Crystal, Space group, Case, Method, Remark, Result
TcBi2(11-21), "P6422, No. 181", -, "ML-BEEF-vdW, on RPBE's structures", -, energy of adsorption Ead of oxygen at the BEEF-vdW level 0.03 eV
CrSiF6, "C2/m, No. 12", -, ML-r2SCAN+U+rVV10, -, mh* 15.3 mₑ
Nd3Zr2TaAlSiRh3, "Pmm2, No. 25", "Nd–Rh antisite pair, charge: 0", ML-r²SCAN, -, E_f (close antisite pair) 2.66 eV
half-Heusler FeTiTe, -, -, ML-r2SCAN+rVV10, -, E_form -0.38 eV atom⁻¹
MnCu14Al, Amm2, -, ML-r²SCAN, -, K0 152 GPa
"a-SiSrOxNy (Si:Sr = 71:29, O:N = 63:37)", -, -, ML-r²SCAN, a learned potential made the glass, static dielectric constant 8.8
"cubic Ge (100) covered by cubic CdO (100), lattice match 4", -, -, ML-r2SCAN+rVV10 with HSE06 band edges, -, valence-band edge of CdO above that of Ge -1.88 eV
Mo3Co4ZnGe4, I-42m, -, ML-r2SCAN+rVV10, -, K0 206 GPa